Neither calculated nor measured, every value below is a machine-learned model's estimate of what the named method would find. Some random noise has been added.

For the F_i defect located at the Si(001)/Hf4CuSi4 boundary (remark: an idealized interface), the estimated r2SCAN segregation energy (minimum dopant energy over interface sites minus its energy within the semiconductor) is about -1.5 eV.
Applied to P occupying one Si site with a single Fe atom replacing Si as its nearest neighbour in SiGe (F-43m), estimated HSE06 gives the neutral binding energy (referenced to the two isolated neutral defects, positive if pairing is favoured) as about 1.59 eV.
Estimated HSE06 | Mn at a site normally held by La with the Ta_i defect as its nearest neighbour in rhombohedral LaAlO3 | pair binding energy (energy of the isolated neutral defects minus that of the neutral pair) | 8.1 eV
Checked the estimated HSE06 defect-defect binding energy for one B atom in place of a host Si atom immediately neighbouring substitutional B on the Si site in SiGe, ordered as zinc blende (the real alloy is random) (remark: all defects neutral) and got about 0.2 eV.
With exchange and correlation described by estimated r2SCAN, the segregation energy (dopant energy at the best interface site minus that inside the semiconductor) for Sb on the Si sublattice at the plane of contact between CuAl and Si(110) (remark: an idealized interface) is -1.0 eV.
Note that the estimated r2SCAN segregation energy for an extra Li atom between lattice sites at the buried interface of TaGe2-covered Si(110) (remark: an idealized interface) is -0.6 eV.
With estimated HSE06, the binding energy for the first-neighbour pair formed by In at a site normally held by Ge and the Nb_Ge substitutional defect in germanium (remark: all defects neutral) is 0.63 eV.
This section concerns interstitial Mn as a nearest neighbour of Mn occupying one Ge site in germanium, whose binding energy (energy released when two neutral defects form a neutral pair) in estimated HSE06 is 2.1 eV.
